Surrogate-model predictions

compound	theory	remark	work of separation [J/m2]
Y2C3(100) deposited on BaMoO3(100)	ML-r2SCAN+rVV10	-	2.59
InS(010) deposited on RbHoSe2(11-20)	ML-r2SCAN+rVV10	-	0.67
HfRu(110) deposited on rhombohedral LaAlO3(01-12)	ML-r2SCAN+rVV10	this method failed a lab check: work of separation	1.79
Ni2Ge(001) deposited on Th(111)	ML-r2SCAN+rVV10	-	3.87
Cu3TaSe4(110) deposited on NaCl(100)	ML-r2SCAN+rVV10	-	0.36
Rh(100) deposited on Cu3Al(001)	ML-r2SCAN+rVV10	-	4.23
Ta5B6(010) deposited on MgSe2(110)	ML-r2SCAN+rVV10	this method failed a lab check: work of separation	1.63
Co2MnGa(110) deposited on TaB(010)	ML-r2SCAN+rVV10	-	5.02
Mn5Ge3(10-10) deposited on AlF3(01-12)	ML-r2SCAN+rVV10	this method failed a lab check: work of separation	0.52
V3Si(110) deposited on ZnSe(110)	ML-r2SCAN+rVV10	this method failed a lab check: work of separation	2.41
I4/mcm CuAl2(110) on Pm-3m HfRu(110)	ML-r2SCAN+rVV10	-	3.36
PrMg2(110) deposited on AcH2(110)	ML-r2SCAN+rVV10	-	1.49
PdTe2(0001) deposited on Ni3N(11-21)	ML-r2SCAN+rVV10	-	1.95
MoSi2(101) deposited on InP(100)	ML-r2SCAN+rVV10	this method failed a lab check: work of separation	2.25
TaSe3(001) deposited on Cs2ZrCl6(110)	ML-r2SCAN+rVV10	this method failed a lab check: work of separation	0.22
Ti3InN(100) deposited on SnF3(100)	ML-r2SCAN+rVV10	this method failed a lab check: work of separation	3.24
Ir4Si5(001) deposited on PtTe(0001)	ML-r2SCAN+rVV10	-	1.1
P-3m1 CaCd2Sb2(0001) on F-43m TiPtGe(110)	ML-r2SCAN+rVV10	-	1.7
TiIr3(100) deposited on FePt(001)	ML-r2SCAN+rVV10	-	6.81
cubic C(110) deposited on TlSbTe2(10-14)	ML-r2SCAN+rVV10	-	1.53
ReB2(10−10) with a Tl(0001) overlayer	ML-r2SCAN+rVV10	this method has passed no lab check, and failed one on pairs that react	2.08
P21/m TaSe3(10-1) on P21212 Pd7Se4(110)	ML-r2SCAN+rVV10	-	0.74
SrMg(110) deposited on Ca3VN3(100)	ML-r2SCAN+rVV10	this method failed a lab check: work of separation	0.78
Sn(100) deposited on Ni(100)	ML-r2SCAN+rVV10	-	3.18
HfMo2(110) deposited on Pt(111)	ML-r2SCAN+rVV10	-	5.9
Ag(100) deposited on SrIn2O4(100)	ML-r2SCAN+rVV10	this method failed a lab check: work of separation	1.51
Pnma Nb2C(100) on R-3m RbNdS2(10-11)	ML-r2SCAN+rVV10	this method failed a lab check: work of separation	1.21
Fe(111) deposited on TlErS2(0001)	ML-r2SCAN+rVV10	this method failed a lab check: work of separation	1.05
Hf3Te2(001) deposited on AgBr(100)	ML-r2SCAN+rVV10	this method failed a lab check: work of separation	0.38
TbMg(100) deposited on LaPt2(100)	ML-r2SCAN+rVV10	-	3.12
NbB(001) deposited on KF(100)	ML-r2SCAN+rVV10	this method failed a lab check: work of separation	0.53
LuMg(100) deposited on Gd3BiO3(100)	ML-r2SCAN+rVV10	this method failed a lab check: work of separation	2.44